Values estimated by a neural network for known or invented materials (not calculations).

Nb₂PS₁₀ (P2₁2₁2), S-site O (O_S) by ML-HSE06 (remark: further charges may be stable) -> (0/-) CTL above the VBM 1.94 eV
Bi₃In₆Al₂Mn₃S₂₀ (P1̄) by ML-HSE06 -> electronic dielectric constant 7.16
Im-3m V(100) on Cc Cu2SiSe3(010) by ML-r2SCAN+rVV10 with HSE06 band edges (remark: this method failed a lab check) -> Schottky barrier Φ_n 0.53 eV
YPtAuZn (R3m) by ML-r2SCAN -> shear modulus μ 33.9 GPa
ZrO₂/crystalline Zn₃ZrN₄ interface by ML-r2SCAN (remark: a learned potential made the glass) -> work of separation W_sep without relaxation 2.58 J/m^2
K2ZnTiO4 (Pc), at 300 K by ML-r2SCAN -> isotopically pure lattice thermal conductivity 1.33 W/m-K
Li3Mg3P3Ru2Se3S13 (C2221) by ML-HSE06 -> electronic dielectric constant 5.16
amorphous Zr69Ca31 oxide by ML-r2SCAN+rVV10 (remark: a learned potential made the glass) -> elastic modulus (E) 115 GPa